Estimates for ideal, clean interfaces

Fm-3m TaN(100) on P63/mmc Zr(10-10) was studied in ML-estimated r²SCAN+rVV10, where its ideal work of separation (W_sep) equals 3.5 J/m^2. Within ML-estimated r²SCAN+rVV10, Ni (111) in contact with Pd-terminated PdCoO2 (0001) (remark: this method has passed no lab check, and failed one on pairs that react) is found to have a separation work of 4.8 J/m^2. Co2Si (001) with a Nb (100) overlayer was studied in ML-estimated r²SCAN+rVV10, where its ideal work of separation (W_sep) equals 4.5 J/m^2. CaMg2N2 (10-11) with a Co2Si (100) overlayer was studied in ML-estimated r²SCAN+rVV10 (remark: this method failed a lab check: work of separation), where its ideal work of separation (W_sep) equals 2.6 J/m^2. BaTe (100) with a TiO2 (112) (I4_1/amd) overlayer was studied in ML-estimated r²SCAN+rVV10, where its ideal work of separation (W_sep) equals 0.4 J/m^2. IrSi (011) with a Hf2Si (101) overlayer was studied in ML-estimated r²SCAN+rVV10, where its ideal work of separation (W_sep) equals 3.8 J/m^2. ThRh3 (110) with an AuZn (100) overlayer was studied in ML-estimated r²SCAN+rVV10, where its ideal work of separation (W_sep) equals 3.8 J/m^2. ZnCN2 (110) with a LaVO4 (001) overlayer was studied in ML-estimated r²SCAN+rVV10, where its ideal work of separation (W_sep) equals 0.7 J/m^2. GdVO4 (100) with a CaO2H2 (0001) overlayer was studied in ML-estimated r²SCAN+rVV10, where its ideal work of separation (W_sep) equals 0.5 J/m^2. Within ML-estimated r²SCAN+rVV10, YScO3 (100) with a MnIr (112) overlayer (remark: this method failed a lab check: work of separation) is found to have an ideal work of separation (W_sep) of 2.1 J/m^2. Within ML-estimated r²SCAN+rVV10, P3121 IrGe4(10-11) on Pm-3m CsCl(110) (remark: this method failed a lab check: work of separation) is found to have an ideal work of separation (W_sep) of 0.4 J/m^2. Within ML-estimated r²SCAN+rVV10, R-3m NaLuS2(0001) on F-43m AlP(111)A is found to have an ideal work of separation (W_sep) of 0.5 J/m^2. TiAl (001) with a Mo2C (111) overlayer was studied in ML-estimated r²SCAN+rVV10, where its ideal work of separation (W_sep) equals 4.7 J/m^2. NbRh3 (100) with an AuSn (0001) overlayer was studied in ML-estimated r²SCAN+rVV10, where its ideal work of separation (W_sep) equals 3.4 J/m^2. WSe2 (0001) with a LaMg3 (111) overlayer was studied in ML-estimated r²SCAN+rVV10 (remark: this method failed a lab check: work of separation), where its ideal work of separation (W_sep) equals 0.9 J/m^2. Within ML-estimated r²SCAN+rVV10, ZrCoBi (110) with a Cu (110) overlayer (remark: this method failed a lab check: work of separation) is found to have an ideal work of separation (W_sep) of 2.7 J/m^2.